Estimated by a model fitted to DFT

surrogate r2SCAN+rVV10 gives Sc(0001) on Ti-ended CaTiO3(010) (orthorhombic perovskite structure) (remark: this method failed a lab check: a work of adhesion's change between two substrates) an interface separation energy of 2.9 J/m2.
surrogate r2SCAN+rVV10 predicts that hexagonal Ru (0001) grown on cubic ZrRu (100) has a work of separation per unit area of 4.7 J/m2.
surrogate r2SCAN+rVV10 predicts that potassium tetrachloroplatinate (100) with an IrGe(001) overlayer (remark: this method failed a lab check: work of separation) has a work of separation per unit area of 0.3 J/m2.
surrogate r2SCAN+rVV10 gives orthorhombic Pd$_3$S (111) grown on tetragonal Mn$_2$Au (001) a work of separation per unit area of 3.3 J/m2.
surrogate r2SCAN+rVV10 predicts that tetragonal PaAs$_2$ (001) grown on rhombohedral NiS (10-11) has a work of separation per unit area of 1.5 J/m2.
surrogate r2SCAN+rVV10 gives fcc Cu (111) grown on orthorhombic BaTiO$_3$ (010) (remark: this method failed a lab check: work of separation) a work of separation per unit area of 1 J/m2.
surrogate r2SCAN+rVV10 gives a Rh (001) coating on ZrO$_2$ (001) (tetragonal zirconia structure) (remark: this method failed a lab check: a work of adhesion's change between two substrates) an interface separation energy of 1.8 J/m2.
surrogate r2SCAN+rVV10 predicts that cubic YPt$_3$ (100) grown on spinel ZnCr$_2$O$_4$ (100) (remark: this method failed a lab check: work of separation) has a work of separation per unit area of 2.7 J/m2.